Formula; Space group; System; Method; Remark; Result
Ti4InC2; Cmcm; -; ML-r2SCAN; -; K_0 164 GPa
Sr2SnO3; Immm; -; ML-r2SCAN; -; effective mass of electrons 0.4 m0
C10H12O4; #2; -; ML-HSE06; -; ε_inf 2.7
Sr12Pt6In; #204; -; ML-r2SCAN; -; plasma frequency ω_p 1.7 eV
Cr; #229; dilute-limit Nb incorporation; ML-r2SCAN; -; solution energy referenced to the solute's elemental chemical potential 0.8 eV
Ti2GaN (0001) contact to Li2S (111); -; -; ML-r²SCAN+rVV10 with HSE06 band edges; this method failed a lab check; electron Schottky barrier 0.6 eV
BiLaS3; #14; -; ML-r²SCAN, quasi-harmonic to first order; -; r²SCAN orientation-averaged coefficient of linear thermal expansion at room temperature 12 ppm/°C
Mo (110)/TaC (001) (rock salt structure) interface; -; -; ML-r²SCAN+rVV10; this method failed a lab check; work of interfacial separation per unit area 3.9 J m⁻²
a-As53Ga7S40; -; -; ML-HSE06; a learned potential made the glass; predicted band gap E_g excluding band-tail states 2.0 eV
scheelite-type SrZnF4; -; T/K = 300; ML-r²SCAN+rVV10; -; lattice thermal conductivity without isotope scattering 1.8 W m-1 K-1
MgNi2CoB; #123; -; ML-r2SCAN; -; elastic shear modulus 86 GPa
interface of InxGa1−xP (x = 0.875) with GaAs1−xPx (x = 0.1875) grown on GaAs(001); -; -; ML-HSE06+SOC; this method failed a lab check; band offset VBM(In0.875Ga0.125P) − VBM(GaAs0.8125P0.1875) -0.3 eV